{"compound": "PbZrO3/Pb0.5Ca0.5ZrO3 heterojunction, strained to CaHfO3 (001)", "method": "an ML model of a dielectric-dependent hybrid + spin-orbit coupling", "remark": "this method failed a lab check", "conduction band lineup (Ca0.5Pb0.5ZrO3 measured from PbZrO3) [eV]": 1.40}